Estimates, from a fitted model

# ML-estimated hardness [GPa]; ML-estimated melting temperature [K]; ML-estimated volume per atom [Å³]; ML-estimated formation enthalpy [eV/atom]
Mn2 S7: 3.35, 923, 20.1, -0.53
In1 O9 Sb3: 9.6, 1641, 11.78, -1.64
K2FeC5ON6 (P21/c): 2.10, 608, 18.01, -0.23
Ti2 Zr1: 2.59, 1720, 19.58, -0.04
Zr0.1Ta0.9B2: 26.7, 3372, 9.01, -0.71
Dy1 Rh3 Si1: 5.8, 1897, 15.65, -0.93
Fe2Cl: 2.51, 1119, 16.01, -0.46